At the ML-HSE06 hybrid DFT level, a carbon-for-nitrogen substitution in strontium nitride fluoride (space group Fd3̄m) (remark: further charges may be stable) shows a transition level above valence band (+1/0) of 1.08 eV.